{"compound": "FeLi2S5Y2", "space_group": "No. 8", "system": "neutral Fe vacancy (V_Fe), Fe-rich", "method": "ML-r2SCAN+rVV10", "formation enthalpy [eV]": 0.93}
{"compound": "Bi2ZnO6", "space_group": "P-31m", "method": "ML-r²SCAN", "formation energy from the elements [eV per atom]": -0.98}
{"compound": "amorphous MgO–SiO2–SnO2 (38 mol% MgO, 37 mol% SiO2, 25 mol% SnO2)", "method": "ML-r2SCAN+rVV10", "remark": "a learned potential made the glass", "formation energy per atom (E_form) [eV per atom]": -2.61}
{"compound": "Br3NpO2S4", "space_group": "No. 11", "method": "ML-r2SCAN+rVV10", "remark": "without LO-TO splitting", "highest optical phonon frequency at Γ [1/cm]": 983}
{"compound": "film of crystalline Nb3TiN4 on Al2O3", "method": "ML-r²SCAN", "remark": "a learned potential made the glass", "unrelaxed Wad [J m-2]": 1.22}
{"compound": "amorphous Al2O3–La2O3–HfO2 (38.4 mol% Al2O3, 21.6 mol% La2O3, 40 mol% HfO2)", "method": "ML-r²SCAN", "remark": "a learned potential made the glass", "static dielectric constant": 15.8}
{"compound": "Bi2CoFeO6", "space_group": "No. 99", "method": "ML-HSE06", "electronic dielectric constant": 5.94}
{"compound": "Ag2Au4Sn3", "space_group": "C2/m", "system": "(110) surface", "method": "ML-r²SCAN", "E_ads(F) from r2SCAN [eV]": -0.42}
{"compound": "amorphous Si0.48Ba0.48Sr0.04O0.97N0.34", "method": "ML-r²SCAN", "remark": "a learned potential made the glass", "static dielectric constant": 12.7}
{"compound": "InSbTe3", "space_group": "No. 11", "system": "neutral In vacancy (V_In), In-rich", "method": "ML-r²SCAN", "formation enthalpy [eV]": 1.76}
{"compound": "amorphous Ge9Si35S56 (at.%)", "method": "ML-r2SCAN+D3", "remark": "a learned potential made the glass", "formation energy per atom (ΔEf) [eV per atom]": -0.44}
{"compound": "Fm-3m Pt(100) grown on P63/mmc Cr2AlC(0001)", "method": "ML-r2SCAN+rVV10", "remark": "this method failed a lab check", "W_sep [J m-2]": 6.25}
{"compound": "amorphous Ga37Ag6Te37Se20", "method": "ML-r2SCAN+rVV10", "remark": "a learned potential made the glass", "density ρ [g/cm3]": 5.42}
{"compound": "P4/nmm LaCuOSe(100) covered by R-3 MgTiO3(01-12), fit 2", "method": "ML-r2SCAN+rVV10 with HSE06 band edges", "Ev(MgTiO3) - Ev(LaCuOSe) [eV]": -2.95}
{"compound": "GeTa2O7", "space_group": "C2", "system": "(102) surface", "method": "ML-r2SCAN+rVV10", "VBM depth below vacuum [eV]": 7.65}
{"compound": "La4O3S4", "space_group": "No. 12", "method": "ML-r2SCAN and r2SCAN+rVV10", "electronic dielectric constant": 5.44}